At the ML-r2SCAN+rVV10 level, ZnSiSeS glass (atomic ratio Zn:Si:Se:S = 25:6:26:43) (remark: a learned potential made the glass) shows a volumetric mass density of 3.39 g/cm3.
At the ML-r2SCAN+rVV10 level, Si27.6Ca6.7P1.1O64.6 glass (remark: a learned potential made the glass) shows a volumetric mass density of 2.44 g/cm3.
According to ML-r2SCAN+rVV10, amorphous W19Sb27Te47As7 (remark: a learned potential made the glass) has a volumetric mass density of 6.74 g/cm3.
According to ML-r2SCAN+rVV10, Y21.1Lu9.2Si8.1O61.6 glass (remark: a learned potential made the glass) has a volumetric mass density of 5.68 g/cm3.